Rough figures, taken from calculations and perturbed at random.

Checked the approximate DFT-r2SCAN transition level above valence band (-2/-3) for the Ga_Al–V_Al center in theta-Al2O3 (remark: Ga_Al–v_Al(-3) may not be converged) and got about 1.3 eV.
We consider C_O in bixbyite In2O3 (Ia-3, no. 206) (remark: C_O(+6) may not be converged; the host may rearrange around C_O(+4)), for which the approximate PBE0 transition level above valence band (+6/+4) is 1.75 eV.
For the transition level above valence band (-1/-2) of Al on Sn's site next to Al on Sn's site in rutile SnO2 (P42/mnm), approximate DFT-r2SCAN yields about 0.7 eV.
If approximate PBE0 is used for the Hf_Al–V_Al center in α-Al2O3, the resulting transition level above valence band (0/-1) is 2.21 eV.
Approximate DFT-r2SCAN puts the transition level above valence band (-2/-3) for C on Al's site next to N on O's site in α-Al2O3 (R-3c) at 6.09 eV.
Q: What is the approximate PBE0 transition level above valence band (0/-1) for Cl on O's site next to a vacancy of O in alpha-Al2O3 (R-3c) (remark: the host may rearrange around Cl_O–v_O(-1))? A: about 7.6 eV.
The transition level above valence band (-1/-2) that approximate DFT-HSE06 assigns to the N_Se–V_Se center in 2H-WSe2 (remark: N_Se–v_Se(-2) has its parts in two layers) is about 1.17 eV.
